Estimated by a model fitted to DFT

ML-estimated r²SCAN+rVV10 run on Pnma LaYO3(100) on Pm-3m SrZrO3(110) finished: interfacial work of separation = 2.79 J/m2